Machine-learning estimates, not calculations

When a film of rhombohedral MoS2 (0001) on tetragonal Ba2OTe (001) is calculated with ML-r²SCAN+rVV10, the work per unit area to separate the interface into two free surfaces is 0.36 J/m^2.

We ran ML-r²SCAN+rVV10 on a film of monoclinic TiS3 (001) on β-SiB3 (010) and found that its work per unit area to separate the interface into two free surfaces is 2.54 J/m^2.

We ran ML-r²SCAN+rVV10 on a film of tetragonal MoO2 (100) on cubic Mo3Ga (110) and found that its work per unit area to separate the interface into two free surfaces is 2.99 J/m^2.

We ran ML-r²SCAN+rVV10 on a film of orthorhombic FeB (210) on orthorhombic BaNb2O6 (001) (remark: this method failed a lab check: work of separation) and found that its work per unit area to separate the interface into two free surfaces is 1.37 J/m^2.

We ran ML-r²SCAN+rVV10 on a film of tetragonal CuAu (101) on orthorhombic RbO (011) (remark: this method failed a lab check: work of separation) and found that its work per unit area to separate the interface into two free surfaces is 0.6 J/m^2.

When a film of cubic YSb (100) on cubic LuS (100) is calculated with ML-r²SCAN+rVV10, the work per unit area to separate the interface into two free surfaces is 0.78 J/m^2.

We ran ML-r²SCAN+rVV10 on a film of orthorhombic Nb2B3 (010) on rhombohedral BaTiO3 (11-20) (remark: this method failed a lab check: work of separation) and found that its work per unit area to separate the interface into two free surfaces is 2.04 J/m^2.

We ran ML-r²SCAN+rVV10 on Pnma Pt2Ge3(100) on C2/m BaBiO3(111) (remark: this method failed a lab check: work of separation) and found that its work per unit area to separate the interface into two free surfaces is 1.86 J/m^2.

When a film of hexagonal Mg (10-10) on B2 ThTe (110) is calculated with ML-r²SCAN+rVV10, the work per unit area to separate the interface into two free surfaces is 1.32 J/m^2.

When a film of CsCl-type TbMg (110) on hexagonal TaB2 (10-11) is calculated with ML-r²SCAN+rVV10, the work per unit area to separate the interface into two free surfaces is 2.71 J/m^2.

When P63/mmc ZrNi3(0001) on Fm-3m Cu(100) is calculated with ML-r²SCAN+rVV10, the work per unit area to separate the interface into two free surfaces is 3.64 J/m^2.

When P63/mmc Re(0001) on Pm-3n Mo3Si(100) is calculated with ML-r²SCAN+rVV10, the work per unit area to separate the interface into two free surfaces is 5.13 J/m^2.

We ran ML-r²SCAN+rVV10 on P4/mmm TaRu(110) on I4/mcm Ir3Si(110) and found that its work per unit area to separate the interface into two free surfaces is 6.65 J/m^2.

We ran ML-r²SCAN+rVV10 on P-62m TaN(10-10) on Pnnm CrB4(100) and found that its work per unit area to separate the interface into two free surfaces is 6.74 J/m^2.

We ran ML-r²SCAN+rVV10 on a film of CuAu-I-type MnPt (001) on orthorhombic Sb2Se3 (100) (remark: this method failed a lab check: work of separation) and found that its work per unit area to separate the interface into two free surfaces is 2.01 J/m^2.

When a film of mullite-type Bi2Al4O9 (100) on orthorhombic GdScO3 (001) is calculated with ML-r²SCAN+rVV10, the work per unit area to separate the interface into two free surfaces is 0.84 J/m^2.

When a film of C11b TaNi2 (110) on tetragonal Nb3B2 (100) is calculated with ML-r²SCAN+rVV10, the work per unit area to separate the interface into two free surfaces is 4.96 J/m^2.

We ran ML-r²SCAN+rVV10 on Ir (111) bonded to Ca-terminated CaTiO3 (010) (remark: this method failed a lab check: a work of adhesion's change between two substrates) and found that its reversible work per unit area to separate the interface into two free surfaces is 1.22 J/m^2.

We ran ML-r²SCAN+rVV10 on a film of hexagonal Hf (0001) on hexagonal AuSn (0001) and found that its work per unit area to separate the interface into two free surfaces is 3.36 J/m^2.

When K (110) bonded to β-gallia-structured Ga2O3 (100) is calculated with ML-r²SCAN+rVV10 (remark: this method failed a lab check: a work of adhesion's change between two substrates), the reversible work per unit area to separate the interface into two free surfaces is 0.77 J/m^2.

When a film of tetragonal HfH2 (101) on inverse perovskite Ti3AlN (100) is calculated with ML-r²SCAN+rVV10, the work per unit area to separate the interface into two free surfaces is 2.73 J/m^2.

When a film of rhombohedral CaPdF6 (01-12) on wurtzite-derived Zn2PN3 (100) is calculated with ML-r²SCAN+rVV10, the work per unit area to separate the interface into two free surfaces is 1.02 J/m^2.

We ran ML-r²SCAN+rVV10 on a film of hexagonal NbN (10-10) on tetragonal Ca4Sb2O (001) (remark: this method failed a lab check: work of separation) and found that its work per unit area to separate the interface into two free surfaces is 0.97 J/m^2.

We ran ML-r²SCAN+rVV10 on a film of tetragonal ZnGeAs2 (101) on cubic SrZrO3 (110) and found that its work per unit area to separate the interface into two free surfaces is 0.83 J/m^2.